ML-r2SCAN+rVV10 predicts that Pb3RbCl7 (C2/m) has a formation energy of -1.56 eV/atom.